Values estimated by a neural network for known or invented materials (not calculations):

crystal, space group, case, functional, work function [eV]
Ti3WGa4Sb4 (001), P4/nmm, -, ML-r2SCAN meta-GGA, 4.75
BaCu2Ge (001), Pmmn, -, ML-r2SCAN meta-GGA, 1.93
Zr3PdZn (210), P2_13, -, ML-r2SCAN meta-GGA, 3.79
Hf4CuAu (100), P4/mmm, -, ML-r2SCAN meta-GGA, 3.63
BaPd4In2Si2, P4/mmm, (111) surface, ML-r2SCAN meta-GGA, 3.64
FeIn2 (116), I4/mmm, -, ML-r2SCAN meta-GGA, 4.16
Ni3Ge2 (410), Pnma, -, ML-r2SCAN meta-GGA, 4.81
NbW7Se16 (001), Pmn2_1, -, ML-r2SCAN meta-GGA, 5.41
Mg4W2O (100), I4/mmm, -, ML-r²SCAN+rVV10, 3.56
MgMnBi8, P-1, (111) surface, ML-r²SCAN+rVV10, 4.04
Mo3Te5 (011), P-1, -, ML-GGA-PBEsol, 4.75
KPtNpS3, Cmcm, (001) surface, ML-r2SCAN meta-GGA, 4.45